# Learned estimates of DFT results for materials that may not exist

ML-DFT-r2SCAN run on SrIrO₄ (space group #36), (100)-oriented surface finished: E_vac − E_VBM = 4.8 eV
ML-r2SCAN+rVV10 run on BiZnSe₂ (space group #62) finished: Tr(κL)/3 of the isotopically pure material at 300 K (BTE, r2SCAN functional) = 1.9 W m⁻¹ K⁻¹